Estimates for ideal, clean interfaces

When the I4/mmm In(001)/R-3m Ti8C5(01-15) interface is calculated with ML-estimated r2SCAN+rVV10, the work of separation is 2.6 J m⁻². We ran ML-estimated r2SCAN+rVV10 on the R-3m YOF(0001)/Pmn21 Ag3PS4(010) interface and found that its work of separation is 0.38 J m⁻². We ran ML-estimated r2SCAN+rVV10 on the Pm-3m NbO(100)/F-43m GaSb(100) interface (remark: this method failed a lab check: work of separation) and found that its work of separation is 2.51 J m⁻². We ran ML-estimated r2SCAN+rVV10 on the I4/mcm Fe2B(101)/R-3m MgCN2(01-12) interface (remark: this method failed a lab check: work of separation) and found that its work of separation is 0.91 J m⁻². We ran ML-estimated r2SCAN+rVV10 on the P63/m Sr3GaN3(0001)/P-3m1 CaMg2As2(0001) interface and found that its work of separation is 1.83 J m⁻². When TiAl(101) on In2O3(01−12) (corundum type) is calculated with ML-estimated r2SCAN+rVV10 (remark: this method failed a lab check: a work of adhesion's change between two substrates), the work of separation is 3.21 J m⁻². We ran ML-estimated r2SCAN+rVV10 on Al3Sc(111) on molybdenum disilicide-type WSi2(110) (remark: this method has passed no lab check, and failed one on pairs that react) and found that its work of separation is 2.96 J m⁻². We ran ML-estimated r2SCAN+rVV10 on Pb(001) on LaScO3(010) (orthorhombic perovskite structure) (remark: this method failed a lab check: a work of adhesion's change between two substrates) and found that its work of separation is 0.97 J m⁻². When P6/mmm MgB2(10-11) on Pnnm RuSb2(010) is calculated with ML-estimated r2SCAN+rVV10 (remark: this method failed a lab check: work of separation), the work of separation is 1.57 J m⁻². When the Fm-3m Fe3Al(111)/F-43m BeTe(111)A interface is calculated with ML-estimated r2SCAN+rVV10 (remark: this method failed a lab check: work of separation), the work of separation is 2.28 J m⁻². We ran ML-estimated r2SCAN+rVV10 on the P63mc AlN(0001)A/P63mc ZnO(0001)A interface and found that its work of separation is 2.82 J m⁻². We ran ML-estimated r2SCAN+rVV10 on the P6322 Ni3N(0001)/Pnma SnSe(100) interface (remark: this method failed a lab check: work of separation) and found that its work of separation is 1.81 J m⁻².